Properties predicted by machine learning:

Calculations on Ca8Nb7O19(GeO7)(O2)3 in P1 with ML-r2SCAN meta-GGA yield an incompressibility of 97 GPa.